Surrogate-model predictions

Pm-3m CoAl(100) on Pnma Ni2Si(100); ML-r2SCAN+rVV10; work of separation per unit area 5.24 J/m2